Estimates, from a fitted model

Columns: ML-estimated total thermal conductivity [W/mK]; ML-estimated bulk modulus [GPa]; ML-estimated highest Raman-active frequency [cm⁻¹]; ML-estimated atomic volume Ω [Å³]
Ti0.5035Sn0.5035S2 is 2.13 39.1 380 21
NbCu3Se0.5S3.5 is 2.84 44.8 440 20
Ag2PtCr is 29.5 131 200 15.8
AsRu2 is 5.9 219 300 14.1
CsMgAs is 2.30 23.1 280 31
Au0.27Pd0.73 is 77 188 200 15.3
Tb3NbO7 is 0.98 137 840 13.4
Li2ZrWO6 is 3.40 122 880 10.7
tetragonal ZnSnP0.6As1.4 (I-42d) is 3.13 64 330 24
C6Br4ClF3 is 1.15 8.5 1600 19.3
LaMnOS is 2.75 77 470 18.2
monoclinic B2Ge2O7 (C2/m) is 10.3 94 1400 10.7
KLu0.9Er0.1W2O8 is 2.96 113 930 12.9
Er(GaS2)3 is 1.29 53 400 21
Rb4ZnO3 is 1.26 32.5 490 23
Cs3VSe4 is 0.61 15.3 370 39
Ag8SiSe6 is 0.247 48.0 390 22
Ca0.01Cd0.99O2H0.24 is 2.27 96 1600 12.4
Cu2CN2O6 is 1.95 24.3 2100 12.3
Be2Tl6Ge6Se17 is 0.52 23.6 510 27
SrAg2SnSe4 is 0.494 36.7 240 27
Er2Zr2S7 is 1.07 80 380 22
Zr3Cd2C4Br3N7 is 2.54 34.9 1800 19.1
Y2HgSe4 is 1.27 61 230 28